Machine-learning estimates (not first-principles results).

With ML-DFT (PBEsol), we obtain for AlPbZr$_{2}$ (space group #194) an elastic shear modulus of 47.8 GPa.